| compound | space group | functional | transverse acoustic velocity [km/s] |
|---|---|---|---|
| Sn$_2$BeMgP$_4$ | I$\bar{4}$, #82 | ML-DFT-r2SCAN | 3.29 |
| MgGeRuO$_6$ | P312, #149 | ML-DFT-r2SCAN | 3.72 |
| Sn$_{17}$Y$_2$ | I4$_1$22, #98 | ML-DFT-r2SCAN | 1.65 |
| LaMn$_{12}$GePt$_3$ | Cmcm, #63 | ML-DFT-r2SCAN | 2.43 |
| VCS$_4$ | C2/m, #12 | ML-r2SCAN+rVV10 | 2.65 |
| SrMn(SO4)2 | C2/m | ML-r2SCAN+U | 2.88 |
| Pd$_{21}$Ir$_{14}$Mo$_8$NiV | Cm, #8 | ML-DFT-r2SCAN | 2.76 |
| AlGaO(PO4)2 | P4/ncc | ML-r2SCAN+U | 3.21 |
| Na3Y4B5Pt12 | P-6m2 | ML-DFT-r2SCAN | 2.23 |
| V$_4$FeCu$_3$O$_{14}$ | P1, #1 | ML-r2SCAN+U | 2.78 |
| Sr$_2$SeS | Pmmn, #59 | ML-r2SCAN+rVV10 | 2.83 |
| In$_8$AuLa$_2$ | P4/mmm, #123 | ML-DFT-r2SCAN | 1.81 |
| Al$_3$W | Cmcm, #63 | ML-DFT-r2SCAN | 3.68 |
| Au$_4$Ag$_6$Ni$_4$Zn$_3$Y$_2$ | P1, #1 | ML-DFT-r2SCAN | 1.72 |
| Sn$_2$Cu$_6$Zn$_3$Mg$_6$ | P4mm, #99 | ML-DFT-r2SCAN | 2.23 |
| Th$_3$SmN$_4$ | Pm$\bar{3}$m, #221 | ML-DFT-r2SCAN | 2.97 |
| Ir$_4$RhCoCa$_2$ | Amm2, #38 | ML-DFT-r2SCAN | 2.26 |
| PdMn$_2$Mo | P4/mmm, #123 | ML-DFT-r2SCAN | 2.81 |
| NiB$_4$O$_7$ | Cmcm, #63 | ML-DFT-r2SCAN | 6.09 |
| V$_3$Si$_2$O$_8$ | Pc, #7 | ML-r2SCAN+U | 4.80 |
| BiCuMg$_{14}$ | P2/m, #10 | ML-DFT-r2SCAN | 2.47 |
| Na3Ni(CO3)(PO4) | P21/m | ML-r2SCAN+U | 2.93 |
| VZrO$_4$ | P2$_1$/c, #14 | ML-r2SCAN+U | 4.56 |
| ZnMg$_2$GeTe$_4$ | I$\bar{4}$, #82 | ML-r2SCAN+rVV10 | 1.47 |
| Y$_6$Sn$_5$B$_{20}$Ir$_9$ | Pbam, #55 | ML-DFT-r2SCAN | 3.36 |
| ZnNi$_3$Zr$_2$ | P6$_3$/mmc, #194 | ML-DFT-r2SCAN | 2.84 |
| Ga$_4$Ba$_7$O | C2/m, #12 | ML-DFT-r2SCAN | 1.40 |
| IrYSb | Pnma, #62 | ML-DFT-r2SCAN | 2.28 |
| Zr$_7$Fe$_3$O$_{13}$Sb | F$\bar{4}$3c, #219 | ML-r2SCAN+U | 3.15 |
| MgLuCsTe$_3$ | Cmcm, #63 | ML-r2SCAN+rVV10 | 1.63 |
| SnAg$_2$Co$_2$Cr$_3$NaS$_{10}$ | P6$_3$mc, #186 | ML-DFT-r2SCAN | 2.49 |
| ScLuS$_2$Cl$_2$ | Pmm2, #25 | ML-r2SCAN+rVV10 | 2.27 |